Crystal  Symmetry  Case  Functional  Remark  IP [eV]
Ca2FeCrO5  Pnma  (110) surface, from the bulk band edges  ML-r²SCAN  -  4.05
C16H15NO5(103) surface  No. 4  from the bulk band edges  ML-HSE  -  6.20
Na2LiAlF6  P21/c  (001) surface, from the bulk band edges  ML-HSE  -  9.15
AgC2Se2O6F6(011) surface  No. 2  from the bulk band edges  ML-r2SCAN+rVV10  -  7.81
Sc2TiO5(210) surface  No. 62  from the bulk band edges  ML-r²SCAN  -  6.99
Er2Mo3O12  Pbcn  (110) surface, from the bulk band edges  ML-r²SCAN  4f levels left out  9.16
LiCo3O6(11-2) surface  No. 12  from the bulk band edges  ML-HSE  -  7.43
LaTiF7(10-1) surface  No. 4  from the bulk band edges  ML-HSE  -  11.47
SrBaZnSb2(100) surface  No. 36  from the bulk band edges  ML-r2SCAN+rVV10  -  3.59
LaYbO3 (lanthanum ytterbium oxide)  No. 26  (110) face, from the bulk band edges  ML-r²SCAN  -  4.25
Ca4AlTaO8  Cmmm  (100) surface, from the bulk band edges  ML-HSE  -  5.43
Sr5ScTaSi2O13  R-3  (14-50) surface, from the bulk band edges  ML-r²SCAN  -  5.72
Mg4BNbO8  P21/c  (102) surface, from the bulk band edges  ML-HSE  -  7.50
LaZn2Bi3TeS7(11-22) surface  No. 143  from the bulk band edges  ML-r2SCAN+rVV10  -  5.44
Bi2SiSe5(310) surface  No. 36  from the bulk band edges  ML-r²SCAN  -  5.75
Bi2CuInO6(212) surface  No. 10  from the bulk band edges  ML-r²SCAN  -  5.73
RbSbO3(100) surface  No. 201  from the bulk band edges  ML-r2SCAN+U  -  5.28
Al2WN4(001) surface  No. 14  from the bulk band edges  ML-r²SCAN  -  6.63
NaTh2(AsO4)3(010) surface  No. 9  from the bulk band edges  ML-HSE  -  8.57
Rh3InO6(100) surface  No. 36  from the bulk band edges  ML-HSE  -  5.76
Ba2HfS4(103) surface  No. 139  from the bulk band edges  ML-r2SCAN+rVV10  -  5.65
BaCaF4(010) surface  No. 36  from the bulk band edges  ML-r2SCAN+U  -  8.48
CuVF6(13-41) surface  No. 148  from the bulk band edges  ML-HSE  -  9.33
AgInTe2  Pna21  (310) surface, from the bulk band edges  ML-r2SCAN+rVV10  -  5.15
RbAgThTe3(021) surface  No. 63  from the bulk band edges  ML-HSE  -  5.16
KLaCuH5  Ama2  (110) surface, from the bulk band edges  ML-HSE  -  4.15
KTeF6(10-11) surface  No. 166  from the bulk band edges  ML-HSE  -  7.44
ZnGeAs2  I-42d  (001) surface, from the bulk band edges  ML-r²SCAN  -  5.09
C5H5F5O2Zn(1-10) surface  No. 2  from the bulk band edges  ML-HSE  -  7.80
MgZnTe2  P3m1  (11-20) surface, from the bulk band edges  ML-r2SCAN+rVV10  -  5.63
GdSc3O6(101) surface  No. 73  from the bulk band edges  ML-HSE  -  6.46
C8H10CuNS(01-15) surface  No. 146  from the bulk band edges  ML-HSE  -  5.45